Estimates for ideal, clean interfaces

rhombohedral PdCoO₂(0001) covered by cubic LuRh₂(111); ML-r²SCAN+rVV10; W_sep: 4.77 J m⁻²
monoclinic BiSe₂(100) covered by orthorhombic BiInO₃(010); ML-r²SCAN+rVV10; W_sep: 1.07 J m⁻²